Compound, Method, Remark, Electron barrier [eV]
orthorhombic Ru2Si (001) on top of orthorhombic CaB2O4 (001), ML-r²SCAN+rVV10 with HSE06 band edges, this method failed a lab check, 3.12
Fm-3m Cu(111) on P2/c ScNbO4(010), ML-r²SCAN+rVV10 with HSE06 band edges, this method failed a lab check, 1.15
orthorhombic ZrGe2 (010) on top of tetragonal Bi2O2Se (112), ML-r²SCAN+rVV10 with HSE06 band edges, this method failed a lab check, -0.60
P3121 IrGe4(0001) on P4/nmm LaCuOSe(100), ML-r²SCAN+rVV10 with HSE06 band edges, this method failed a lab check, 1.63
bcc Ta (110) on top of zinc-blende AlSb (111)B, ML-r²SCAN+rVV10 with HSE06 band edges, this method failed a lab check, 1.07
cubic ScAl3 (110) on top of tetragonal Ga2AsP (100) [zincblende (110)], ML-r²SCAN+rVV10 with HSE06 band edges, this method failed a lab check, 1.13
δ-Ni2Si (101) on top of orthorhombic Ge2ON2 (110), ML-r²SCAN+rVV10 with HSE06 band edges, this method failed a lab check, 1.72
tetragonal MoSi2 (001) on top of rock-salt LiF (100), ML-r²SCAN+rVV10 with HSE06 band edges, this method failed a lab check, 5.38
cubic TiN (100) on top of orthorhombic LaOS (111), ML-r²SCAN+rVV10 with HSE06 band edges, this method failed a lab check, 0.98
P4/mmm FePd(100) on R-3m Ge4As2Te7(0001), ML-r²SCAN+rVV10 with HSE06 band edges, this method failed a lab check, 0.04
orthorhombic Y4C5 (100) on top of fergusonite GdNbO4 (010), ML-r²SCAN+rVV10 with HSE06 band edges, this method failed a lab check; 4f levels left out, 0.52
tetragonal Co2B (110) on top of wurtzite-derived Mg2PN3 (100), ML-r²SCAN+rVV10 with HSE06 band edges, this method failed a lab check, 3.10
cubic LaCd (100) on top of trigonal GaAsO4 (01-12), ML-r²SCAN+rVV10 with HSE06 band edges, this method failed a lab check, 0.35
Pnma NiSi(001) on C2/c SrGa4O7(110), ML-r²SCAN+rVV10 with HSE06 band edges, this method failed a lab check, 0.42
body-centered tetragonal In (110) on top of h-YInO3 (10-10), ML-r²SCAN+rVV10 with HSE06 band edges, this method failed a lab check, 0.33
monoclinic Ta2Se3 (10-1) on top of rhombohedral RbGeI3 (11-20), ML-r²SCAN+rVV10 with HSE06 band edges, this method failed a lab check, 0.30